Task: estimate the ML-r2SCAN meta-GGA result for tetragonal intermetallic Ni₆Be₇Ga₃ (P4/mmm).
Answer: bulk modulus K 166 GPa

Q: What does ML-r2SCAN meta-GGA give for monoclinic lutetium indium zirconium oxide Lu₁₅InZr₁₆O₅₆ (C2)?
A: The G is 75 GPa.